Surrogate-model predictions

With ML-estimated DFT-HSE06, we obtain for As on O's site next to P on Zr's site in HfZrO4 (Pc) (an ordered alloy) an association energy (energy released on pairing) for (As_O–P_Zr)^{••••••••} from As_O^{•••••••} + P_Zr^{•} of 1.07 eV.
Calculations on an Al–Al defect pair (Al_Si–Al_Si) in 4H-carborundum (P6_3mc, hexagonal) with surrogate DFT-HSE06 yield an association energy (energy released on pairing) for Fermi level at the conduction band minimum of -0.52 eV.
With estimated DFT-HSE06, we obtain for a Nb–Bi defect pair (Nb_Si–Bi_Si) in zinc blende SiGe (F-43m, cubic) (an ordered alloy) an association energy (energy released on pairing) for Fermi level at the valence band maximum of -0.18 eV.
Calculations on a Fe–Ge defect pair (Fe_i–Ge_Si) in beta-trisilicon tetranitride with estimated DFT-HSE06 yield an association energy (energy released on pairing) for (Ge_Si–Fe_i)^{•} from Ge_Si^{×} + Fe_i^{•} of 0.14 eV.
With ML-predicted DFT-HSE06, we obtain for Ba on Zr's site next to Sn on Zr's site in monoclinic ZrO2 (P21/c) an association energy (energy released on pairing) for Fermi level at the conduction band minimum of -0.43 eV.
With surrogate DFT-HSE06, we obtain for Ge on La's site next to Si on Al's site in rhombohedral LaAlO3 (R-3c) an association energy (energy released on pairing) for Fermi level at the valence band maximum of 0.11 eV.
Calculations on a Te–In defect pair (Te_Ge–In_Ge) in diamond-cubic germanium (Fd-3m, cubic) with ML-DFT-HSE06 yield an association energy (energy released on pairing) for (In_Ge–Te_Ge)^{•} from In_Ge′ + Te_Ge^{••} of 0.89 eV.
With ML-predicted DFT-HSE06, we obtain for Hf on Si's site next to interstitial vanadium (V, which isn't a vacancy) in alpha-quartz SiO2 (P3221) an association energy (energy released on pairing) for (Hf_Si–vanadium_i)^{••} from Hf_Si^{×} + vanadium_i^{••} of 0.23 eV.
Calculations on a Ga–Cl defect pair (Ga_Zn–Cl_S) in zinc blende ZnS (F-43m, cubic) with ML-estimated DFT-HSE06 yield an association energy (energy released on pairing) for (Cl_S–Ga_Zn)^{×} from Cl_S^{•} + Ga_Zn′ of 1.02 eV.
With ML-estimated DFT-HSE06, we obtain for a Si–Fe defect pair (Si_Ga–Fe_Ga) in β-gallium sesquioxide (C2/m, monoclinic) an association energy (energy released on pairing) for Fermi level in the middle of the gap of 0.02 eV.
With ML-DFT-HSE06, we obtain for an O–W defect pair (O_i–W_Hf) in polar orthorhombic hafnium(IV) oxide (Pca2_1, orthorhombic) an association energy (energy released on pairing) for neutral pair from neutral constituents of 2.86 eV.
Calculations on a P–B defect pair (P_In–B_In) in ZB indium monophosphide with ML-estimated DFT-HSE06 yield an association energy (energy released on pairing) for (B_In–P_In)^{•} from B_In^{×} + P_In^{•} of 0.12 eV.
Calculations on a Mg–Be defect pair (Mg_Mo–Be_Mo) in 2H-moly disulfide (P6_3/mmc, hexagonal) with ML-estimated DFT-HSE06 yield an association energy (energy released on pairing) for Fermi level in the middle of the gap of 0.46 eV.
Calculations on a defect pair of a vanadium interstitial defect and substitutional Si on the Ga site in cubic gallium monoarsenide with ML-estimated DFT-HSE06 yield an association energy (energy released on pairing) for (Si_Ga–vanadium_i)^{•} from Si_Ga^{•} + vanadium_i^{×} of 0.18 eV.
With ML-DFT-HSE06, we obtain for Mg on B's site next to Sn on B's site in h-BN (P63/mmc) an association energy (energy released on pairing) for (Mg_B–Sn_B)^{••} from Mg_B^{•} + Sn_B^{•} of 0.41 eV.
Calculations on a Fe–Li defect pair (Fe_i–Li_Al) in B3 aluminium arsenide with estimated DFT-HSE06 yield an association energy (energy released on pairing) for (Li_Al–Fe_i)^{×} from Li_Al′ + Fe_i^{•} of 1.55 eV.
With estimated DFT-HSE06, we obtain for a Zn–Cu defect pair (Zn_i–Cu_i) in wurtzite zinc monoxide an association energy (energy released on pairing) for (Cu_i–Zn_i)^{•} from Cu_i^{•} + Zn_i^{••} + 2 e⁻ of -0.19 eV.
Calculations on a S–Ag defect pair (S_Si–Ag_Si) in diamond cubic elemental silicon (Fd-3m, cubic) with ML-estimated DFT-HSE06 yield an association energy (energy released on pairing) for (Ag_Si–S_Si)^{•} from Ag_Si^{×} + S_Si^{•} of 1.94 eV.
Calculations on a Ba–As defect pair (Ba_Ga–As_Ga) in wurtzite gallium mononitride (P6_3mc, hexagonal) with ML-DFT-HSE06 yield an association energy (energy released on pairing) for Fermi level in the middle of the gap of 1.27 eV.
With ML-predicted DFT-HSE06, we obtain for Al on In's site next to Lu on In's site in InGaZnO4 (P2/m) (an ordered alloy) an association energy (energy released on pairing) for (Al_In–Lu_In)^{×} from Al_In^{×} + Lu_In^{×} of 0.08 eV.
With ML-DFT-HSE06, we obtain for interstitial H next to interstitial Mn in cubic Sc2O3 (Ia-3) an association energy (energy released on pairing) for neutral pair from neutral constituents of 2.71 eV.
Calculations on a vacancy–P defect pair (V_O–P_O) in bixbyite diindium trioxide with ML-DFT-HSE06 yield an association energy (energy released on pairing) for (P_O–V_O)^{•••••••} from P_O^{•••••} + V_O^{••} of -2.29 eV.
With ML-estimated DFT-HSE06, we obtain for a N–Sc defect pair (N_i–Sc_Ga) in CuAu-type InGaAs2 (an ordered alloy) an association energy (energy released on pairing) for (Sc_Ga–N_i)^{×} from Sc_Ga^{×} + N_i^{×} of 0.38 eV.
With surrogate DFT-HSE06, we obtain for a vacancy–Sr defect pair (V_Al–Sr_Al) in α-aluminum(III) oxide an association energy (energy released on pairing) for Fermi level in the middle of the gap of -0.49 eV.